Estimates, from a fitted model

# ML-estimated static dielectric constant; ML-estimated fundamental band gap [eV]
Zn0.88Fe2.12O4: 15, 1.91
Zn0.51Fe0.49O: 14, 2.22
Ba2YP0.1Nb0.9Ce0.016O6.032: 40, 3.76
Ce0.75Pr0.25O6.09: 9, 2.45
TiHf3O8: 26, 3.71
Rb12Zn2WO11: 9, 3.37
Hf4Ta6Ge3Se20S6: 40, 0.85
SrSn(CO3)3: 7.3, 4.99
GdH0.3K0.7Se2O8: 9, 4.77
Si2Sb2S: 15, 1.03
TiGeO4: 33, 3.48
Zn2HoNb0.9Ta0.1Ce0.018O6.036 (Fm-3m, no. 225): 25, 3.64
Nd0.018Ba2Ta0.02HoNb0.98O6.036: 39, 3.81
Ca2MnSi2O7: 10, 4.98
EuHSeO5: 9, 3.17
ZnSO3: 8, 5.38